Surrogate-model predictions

Task: estimate the ML-HSE06 result for the W_Ga substitutional defect in the first coordination shell of the Ga monovacancy in zinc-blende GaAs in F-43m.
Answer: defect-pair binding energy for W_Ga(+2) + v_Ga(-1) → W_Ga–v_Ga(+1) 1.52 eV

Q: What does ML-estimated HSE06 give for the 1NN complex of W on the Ga sublattice with a single Te atom replacing P in cubic GaP?
A: The energy gain upon Te_P(+1) + W_Ga(+1) → Te_P–W_Ga(+2) is -0.12 eV.

Task: estimate the ML-estimated HSE06 result for Mo replacing an In atom paired with Mo at an In site in bixbyite In2O3.
Answer: binding energy (attraction positive) for Mo_In(+2) + Mo_In(+3) → Mo_In–Mo_In(+5) -1.89 eV

Q: What does ML-HSE06 give for a nearest-neighbor pair of Li in place of one In atom and a Hf atom occupying an In site in crystalline InGaZnO4, with Ga and Zn ordered in rows?
A: The binding energy of the pair in charge state +1 is 0.27 eV.

Q: What does ML-predicted HSE06 give for C on N's site next to interstitial Ni in sinoite (Si2N2O)?
A: The fixed-charge binding energy (q = +1) is 0.8 eV.

Q: What does ML-HSE06 give for Be on Hf's site next to interstitial Mn in monoclinic HfO2?
A: The neutral binding energy is 6.13 eV.

Q: What does ML-HSE06 give for a complex of a Br atom occupying a N site and Sn at a Si site in β-Si3N4?
A: The binding energy (positive if they attract) (Br_N(0) + Sn_Si(-2) → Br_N–Sn_Si(-2)) is 1.18 eV.

Task: estimate the surrogate HSE06 result for As at a site normally held by N with Y substituting for Ga as its nearest neighbour in wurtzite GaN in P63mc.
Answer: stabilization energy of the pair in As_N(+1) + Y_Ga(0) → As_N–Y_Ga(+1) -0.16 eV